According to ML-r²SCAN, Sc5Co2Mn (space group I4/mcm, #140) has a bare plasma frequency ω_pl of 1.96 eV.